Machine-learning estimates, not calculations

compound; space group; case; method; remark; result
hexagonal GaN; -; pair made of a N self-interstitial and a Ga antisite on the N site; ML-estimated hybrid DFT (HSE06); shallow levels aren't counted; transition level above valence band (+3/+1) 1.29 eV
sapphire (Al2O3); -; pair made of a N atom occupying an O lattice site and a Ga atom occupying an Al lattice site; ML-hybrid DFT (HSE06); shallow levels aren't counted; transition level above valence band (+1/0) 1.34 eV
zircon (ZrSiO4); -; pair made of a Re atom occupying a Si lattice site and a Be atom occupying a Si lattice site; ML-hybrid DFT (HSE06); shallow levels aren't counted; transition level above valence band (+1/0) 3.01 eV
baddeleyite (ZrO2); -; pair made of a Ti atom occupying a Zr lattice site and a Sn atom occupying a Zr lattice site; ML-predicted hybrid DFT (HSE06); shallow levels aren't counted; transition level above valence band (0/-1) 3.76 eV
B3 AlAs; -; pair made of Cl at an interstitial site and a Sn atom occupying an Al lattice site; surrogate hybrid DFT (HSE06); shallow levels aren't counted; transition level above valence band (+2/0) 0.78 eV
Si-I; -; Al-vacancy complex; ML-estimated hybrid DFT (HSE06); shallow levels aren't counted; transition level above valence band (-1/-2) 1.08 eV
ZB GaAs; -; pair made of an O atom occupying an As lattice site and a Cl atom occupying an As lattice site; ML-hybrid DFT (HSE06); shallow levels aren't counted; transition level above valence band (0/-1) 1.31 eV
quartz (SiO2); P3_221, No. 154; pair made of a Ge atom occupying a Si lattice site and a Cu atom occupying a Si lattice site; estimated hybrid DFT (HSE06); shallow levels aren't counted; transition level above valence band (-1/-2) 3.49 eV
wurtzite AlN; P63mc; B on Al's site next to interstitial Na; surrogate hybrid DFT (HSE06); shallow levels aren't counted; transition level above valence band (+1/-1) 5.2 eV
monoclinic HfO2; -; pair made of a Re atom occupying a Hf lattice site and a Ba atom occupying a Hf lattice site; estimated hybrid DFT (HSE06); shallow levels aren't counted; transition level above valence band (+3/+2) 0.63 eV
anatase (TiO2); -; pair made of Fe at an interstitial site and an Y atom occupying a Ti lattice site; estimated hybrid DFT (HSE06); shallow levels aren't counted; transition level above valence band (+2/+1) 1.72 eV
2H-WS2; P63/mmc; Be on W's site next to a vacancy of W; estimated hybrid DFT (HSE06); shallow levels aren't counted; transition level above valence band (0/-1) 0.41 eV
molybdenite (MoS2); P6_3/mmc, No. 194; pair made of a Sn atom occupying a Mo lattice site and a Na atom occupying a Mo lattice site; surrogate hybrid DFT (HSE06); shallow levels aren't counted; transition level above valence band (-1/-2) 0.48 eV
HfZrO4; Pc, No. 7; pair made of a Ti atom occupying a Hf lattice site and a Sb atom occupying a Zr lattice site, alloy with ordered site occupancy; ML-estimated hybrid DFT (HSE06); shallow levels aren't counted; transition level above valence band (+1/0) 3.57 eV
diamond (C); -; pair made of substitutional Sn and substitutional Fe; ML-estimated hybrid DFT (HSE06); shallow levels aren't counted; transition level above valence band (+1/0) 1.79 eV
A-La2O3; -; pair made of Na at an interstitial site and a Ge atom occupying a La lattice site; surrogate hybrid DFT (HSE06); shallow levels aren't counted; transition level above valence band (0/-2) 4.27 eV